Estimated by a model fitted to DFT

[estimated HSE06 hybrid DFT] monoclinic HfO2 (P21/c), B-Lu pair (B_{Hf}–Lu_{Hf}) (remark: shallow levels aren't counted): (0/2−) CTL above the VBM = 1.36 eV
[ML-HSE06 hybrid DFT] 4H-SiC, B-F pair (B_{C}–F_{i}) (remark: shallow levels aren't counted): (+/0) CTL above the VBM = 0.87 eV